Approximate values from a learned model for materials that may not exist

Crystal, Symmetry, Case, Method, Swap energy ΔE_swap for two nearby atoms [eV]
Ta2Bi3SbS4O8, C2/m, "Bi and Ta on each other's sites, charge: 0", ML-r²SCAN, 2.45
In3CaGe4, P2/c, "In/Ca site exchange, charge: 0", ML-r²SCAN, 0.54
ZrRb2As2, Ibam, "Rb/Zr site exchange, charge: 0", ML-r²SCAN, 2.76
Ca2Au9Ga, P4/mmm, "Ga/Ca site exchange, charge: 0", ML-r²SCAN, 0.32
Ni5Ge3, C2/c, "Ge and Ni on each other's sites, charge: 0", ML-r²SCAN, 1.85
Cd2Hg2FeTe5, I-4m2, "Cd/Fe site exchange, charge: 0", ML-r2SCAN+rVV10, -0.02
ordered Ga0.25Al0.75As, P-43m, "Al/Ga site exchange, charge: 0", ML-r²SCAN, -0.05
nickel monogermanide (NiGe), C2/m, "Ni/Ge site exchange, charge: 0", ML-r²SCAN, 2.04
Y3LaO6, P2_1/m, "Y/La site exchange, charge: 0", ML-r2SCAN+rVV10, 0.42
TlGa2Li, Fm-3m, "Li/Ga site exchange, charge: 0", ML-r²SCAN, 0.15
Sr2YSc2NbF16, Ama2, "Sc and Sr on each other's sites, charge: 0", ML-r²SCAN, 1.31
CoTi4S8, C2/m, "Co and Ti on each other's sites, charge: 0", ML-r²SCAN, 1.01
Sn7ZnO12, Im-3, "Sn/Zn site exchange, charge: 0", ML-r2SCAN+U, 0.30
V2MnO6, P42/mnm, "V and Mn on each other's sites, charge: 0", ML-r2SCAN+U, 0.13
Sc6Bi3Se2S, C2/m, "S and Se on each other's sites, charge: 0", ML-r²SCAN, 0.21
strontium nickelate (SrNiO3), C2/m, "Sr/Ni site exchange, charge: 0", ML-r²SCAN, 5.33